Surrogate-model predictions

| Crystal | Functional | Ideal work of separation (W_sep) [J m-2] |
|---|---|---|
| cubic InAs(110)/cubic BeS(110) | ML-estimated r2SCAN+rVV10 | 0.22 |
| Cmcm TaB(010) on Pm-3m HoHg(100) | ML-estimated r2SCAN+rVV10 | 3.81 |